the Zn3Te2O (010) surface [Cmc21] was studied in ML-r2SCAN+rVV10, where its surface energy equals 0.37 J/m².
amorphous SnInOx (Sn:In = 62:38) was studied in ML-r2SCAN (remark: a learned potential made the glass), where its static dielectric constant equals 15.3.